Estimates for ideal, clean interfaces

Q: What does ML-predicted r²SCAN+rVV10 give for SrP(10-10)/LiAlGe(110)?
A: The work of separation (WoS) is 1.16 J m-2.

Q: What does ML-predicted r²SCAN+rVV10 give for KZnF3(110)/CaF2(110)?
A: The work of separation (WoS) is 0.83 J m-2.

Q: What does ML-predicted r²SCAN+rVV10 give for ZrSi2(001)/HoRh(100)?
A: The work of separation (WoS) is 4.13 J m-2.

Task: estimate the ML-predicted r²SCAN+rVV10 result for BaNb4O6(001)/TiAl(001).
Answer: work of separation (WoS) 2.91 J m-2